Surrogate-model predictions

At the surrogate r2SCAN+rVV10 level, the tetragonal MoO$_2$(001)/tetragonal TeO$_2$(100) interface (remark: this method failed a lab check: work of separation) shows an interfacial work of separation of 1.07 J/m².
According to surrogate r2SCAN+rVV10, the cubic Ir$_3$Ge$_7$(100)/pyrite-type PtAs$_2$(100) interface (remark: this method failed a lab check: work of separation) has an interfacial work of separation of 2.16 J/m².
At the surrogate r2SCAN+rVV10 level, the L12 VIr$_3$(100)/cubic LaZn(111) interface shows an interfacial work of separation of 3.9 J/m².
At the surrogate r2SCAN+rVV10 level, the interface between CoAl(110) and Ta$_2$O$_5$(110) (B-type pentoxide structure) (remark: this method failed a lab check: a work of adhesion's change between two substrates) shows an interfacial work of separation of 1.34 J/m².
According to surrogate r2SCAN+rVV10, the rhombohedral Ca$_2$PI(0001)/rhombohedral RbSmSe$_2$(0001) interface has an interfacial work of separation of 0.24 J/m².
At the surrogate r2SCAN+rVV10 level, the cubic ScB$_{12}$(110)/tetragonal TiSb$_2$(101) interface shows an interfacial work of separation of 2.19 J/m².
According to surrogate r2SCAN+rVV10, the cubic LaPb$_3$(100)/cubic TiW(100) [bcc (100)] interface has an interfacial work of separation of 2.4 J/m².
At the surrogate r2SCAN+rVV10 level, the tetragonal CoSn$_2$(100)/monoclinic TaAs$_2$(20$\bar{1}$) interface shows an interfacial work of separation of 1.32 J/m².
According to surrogate r2SCAN+rVV10, P-4m2 Si3Ge(112) [diamond structure (110)] on Pnma GdGaO3(100) has an interfacial work of separation of 1.99 J/m².
At the surrogate r2SCAN+rVV10 level, the cubic LaRh$_2$(100)/tetragonal NbP(103) interface shows an interfacial work of separation of 3.25 J/m².
According to surrogate r2SCAN+rVV10, the bcc Ta(110)/ferroelectric orthorhombic HfO$_2$(110) interface (remark: this method failed a lab check: work of separation) has an interfacial work of separation of 2.4 J/m².
According to surrogate r2SCAN+rVV10, the interface between Zr(0001) and LiGaO$_2$(100) (β-NaFeO2 structure) (remark: this method failed a lab check: a work of adhesion's change between two substrates) has an interfacial work of separation of 2.76 J/m².